A fitted model's guesses for materials that may not exist

With ML-r2SCAN, we obtain for Ba2CaGe2O7 (C2/c, monoclinic) (T/K = 300) an isotopically pure lattice thermal conductivity of 1.71 W/(m K).

Calculations on the (1 0 -1) facet of K2Cu2Pt3S8 (C2/m, monoclinic) with an ML model of the study of adsorption in HSE06+D4 (starting from r2SCAN's structures) yield an adsorption energy of CO by HSE06+D4 of -1.11 eV.